# Output of a DFT surrogate for materials that may not exist (not first-principles results)

We ran ML-HSE06 + SOC on an InxGa1−xP (x = 0.8125)/In0.375Ga0.625As0.75P0.25 heterostructure, coherently strained to (001)-oriented In0.875Al0.125P (remark: this method failed a lab check) and found that its electron barrier from the first layer into the second is -0.19 eV.
We ran ML-HSE06 + SOC on CdS0.8125Te0.1875/In0.0625Ga0.9375As0.375Sb0.625 on GaAs(001) (remark: this method failed a lab check) and found that its electron barrier from the first layer into the second is 0.62 eV.
When an InxGa1−xAs (x = 0.8125)/InxAl1−xAs (x = 0.5) heterostructure, coherently strained to (001)-oriented InAs0.8125P0.1875 is calculated with ML-HSE06 + SOC (remark: this method failed a lab check), the electron barrier from the first layer into the second is 0.62 eV.
We ran ML-HSE06 + SOC on a GaAs1−xPx (x = 0.125)/InxAl1−xAs (x = 0.125) heterostructure, coherently strained to (001)-oriented GaAs (remark: this method failed a lab check) and found that its electron barrier from the first layer into the second is 0.07 eV.
We ran ML-HSE06 + SOC on an AlxGa1−xP (x = 0.5625)/InxAl1−xP (x = 0.375) heterostructure, coherently strained to (001)-oriented GaAs (remark: this method failed a lab check) and found that its electron barrier from the first layer into the second is 0.15 eV.
When AlP/Al0.3125Ga0.6875As0.9375Sb0.0625 on GaAs(001) is calculated with ML-HSE06 + SOC (remark: this method failed a lab check), the electron barrier from the first layer into the second is 0.58 eV.
We ran ML-HSE06 + SOC on GaAs0.875P0.125/In0.625Ga0.375As0.4375Sb0.5625 on InAs(001) (remark: this method failed a lab check) and found that its electron barrier from the first layer into the second is 0.14 eV.
When an AlxGa1−xAs (x = 0.3125)/AlxGa1−xAs (x = 0.0625) heterostructure, coherently strained to (001)-oriented GaAs is calculated with ML-HSE06 + SOC (remark: this method failed a lab check), the electron barrier from the first layer into the second is -0.21 eV.
When an InAs0.75P0.0625Sb0.1875/MgTe heterostructure, coherently strained to (001)-oriented ZnTe is calculated with ML-HSE06 + SOC (remark: this method failed a lab check), the electron barrier from the first layer into the second is 1.72 eV.
When an In0.25Al0.375Ga0.375As/Si1−xGex (x = 0.5) heterostructure, coherently strained to (001)-oriented Si0.125Ge0.875 is calculated with ML-HSE06 + SOC (remark: this method failed a lab check), the electron barrier from the first layer into the second is -0.33 eV.
We ran ML-HSE06 + SOC on an In0.6875Ga0.3125As0.8125P0.1875/MgS1−xTex (x = 0.4375) heterostructure, coherently strained to (001)-oriented InP (remark: this method failed a lab check) and found that its electron barrier from the first layer into the second is 1.29 eV.
We ran ML-HSE06 + SOC on a ZnS1−xSex (x = 0.6875)/Zn0.3125Mg0.6875S0.875Te0.125 heterostructure, coherently strained to (110)-oriented AlAs0.5P0.5 (remark: this method failed a lab check) and found that its electron barrier from the first layer into the second is 0.31 eV.
When a ZnxCd1−xSe (x = 0.375)/InxGa1−xAs (x = 0.6875) heterostructure, coherently strained to (110)-oriented Cd0.125Mg0.875Se is calculated with ML-HSE06 + SOC (remark: this method failed a lab check), the electron barrier from the first layer into the second is -0.31 eV.
We ran ML-HSE06 + SOC on a Si/InxAl1−xAs (x = 0.1875) heterostructure, coherently strained to (001)-oriented In0.05Ga0.95As (remark: this method failed a lab check) and found that its electron barrier from the first layer into the second is 0.75 eV.
When In0.5Ga0.5As0.8125P0.1875/Zn0.5625Cd0.3125Mg0.125Se on In0.625Ga0.375P(001) is calculated with ML-HSE06 + SOC (remark: this method failed a lab check), the electron barrier from the first layer into the second is 0.18 eV.
When AlAs0.5Sb0.5/Cd0.4375Mg0.5625S on In0.8125Ga0.1875P(001) is calculated with ML-HSE06 + SOC (remark: this method failed a lab check), the electron barrier from the first layer into the second is -0.44 eV.
We ran ML-HSE06 + SOC on an InAs/CdTe heterostructure, coherently strained to (001)-oriented CdTe (remark: this method failed a lab check) and found that its electron barrier from the first layer into the second is 1.14 eV.
We ran ML-HSE06 + SOC on an InxGa1−xAs (x = 0.125)/AlxGa1−xAs (x = 0.1875) heterostructure, coherently strained to (001)-oriented ZnTe (remark: this method failed a lab check) and found that its electron barrier from the first layer into the second is 0.25 eV.
We ran ML-HSE06 + SOC on an In0.25Al0.25Ga0.5As/GaP1−xSbx (x = 0.5) heterostructure, coherently strained to (001)-oriented Si0.0625Ge0.9375 (remark: this method failed a lab check) and found that its electron barrier from the first layer into the second is 0.32 eV.
When an InxGa1−xAs (x = 0.25)/In0.125Al0.875As0.9375Sb0.0625 heterostructure, coherently strained to (001)-oriented GaAs is calculated with ML-HSE06 + SOC (remark: this method failed a lab check), the electron barrier from the first layer into the second is 0.36 eV.
When an In0.5Ga0.5As0.9375Sb0.0625/Al0.875Ga0.125As0.8125P0.1875 heterostructure, coherently strained to (001)-oriented GaAs is calculated with ML-HSE06 + SOC (remark: this method failed a lab check), the electron barrier from the first layer into the second is 0.47 eV.
We ran ML-HSE06 + SOC on an InxGa1−xAs (x = 0.5)/In0.25Al0.75As0.5625Sb0.4375 heterostructure, coherently strained to (001)-oriented In0.625Al0.375As (remark: this method failed a lab check) and found that its electron barrier from the first layer into the second is 1.02 eV.
When an AlSb/In0.3125Al0.25Ga0.4375As heterostructure, coherently strained to (001)-oriented GaAs is calculated with ML-HSE06 + SOC (remark: this method failed a lab check), the electron barrier from the first layer into the second is 0.02 eV.
When an InxGa1−xAs (x = 0.25)/GaAs1−xSbx (x = 0.1875) heterostructure, coherently strained to (001)-oriented GaAs is calculated with ML-HSE06 + SOC (remark: this method failed a lab check), the electron barrier from the first layer into the second is 0.24 eV.